Machine-learning estimates for possibly hypothetical materials

Formula & Theory & Remark & Predicted Tauc gap [eV] \\
\hline
glassy GePbPO$_{x}$ (Ge:Pb:P = 49:42:9) & ML-r2SCAN with HSE06's shift & a learned potential made the glass; this method failed a lab check & 4.02 \\
glassy Hf–Ti–Se (68 at.% Hf, 21 at.% Ti and 11 at.% Se) & ML-r2SCAN with HSE06's shift & a learned potential made the glass; this method failed a lab check & 2.71 \\
glassy AlHfO$_{x}$ (Al:Hf = 60:40) & ML-r2SCAN with HSE06's shift & a learned potential made the glass; this method failed a lab check & 5.81 \\
glassy AlZrLaO$_{x}$ (Al:Zr:La = 43:39:18) & ML-r2SCAN with HSE06's shift & a learned potential made the glass; this method failed a lab check & 5.46 \\
glassy Si–Te–S (62 at.% Si, 27 at.% Te and 11 at.% S) & ML-r2SCAN with HSE06's shift & a learned potential made the glass; this method failed a lab check & 1.20 \\
amorphous Ti37La32Nb31 oxide & ML-r2SCAN with HSE06's shift & a learned potential made the glass; this method failed a lab check & 4.36 \\
glassy WTeAlO$_{x}$ (W:Te:Al = 42:36:22) & ML-r2SCAN with HSE06's shift & a learned potential made the glass; this method failed a lab check & 3.89 \\
glassy In–Sb–Se–S (38 at.% In, 30 at.% Sb, 18 at.% Se and 14 at.% S) & ML-r2SCAN with HSE06's shift & a learned potential made the glass; this method failed a lab check & 0.35 \\
glassy TeWPbO$_{x}$ (Te:W:Pb = 46:33:21) & ML-r2SCAN with HSE06's shift & a learned potential made the glass; this method failed a lab check & 3.73 \\
amorphous La57Mo30Si13 oxynitride with 43% N & ML-r2SCAN with HSE06's shift & a learned potential made the glass; this method failed a lab check & 3.28 \\
glassy SiMgCaO$_{x}$ (Si:Mg:Ca = 57:32:11) & ML-r2SCAN with HSE06's shift & a learned potential made the glass; this method failed a lab check & 6.22 \\
amorphous Mo44Bi43Al13 oxynitride with 11% N & ML-r2SCAN with HSE06's shift & a learned potential made the glass; this method failed a lab check & 3.46 \\